Estimated by a model fitted to DFT

Q: What does ML-HSE06 give for interstitial vanadium adjacent to C incorporated on the F sublattice in fluorite CaF2 (remark: shallow levels aren't counted)?
A: The (2-/-) charge transition level above the VBM is 8.81 eV.

Q: What does ML-predicted HSE06 give for Ga on Sn's site next to S on O's site in tetragonal SnO (remark: shallow levels aren't counted)?
A: The +1/0 thermodynamic level below the CBM is 0.43 eV.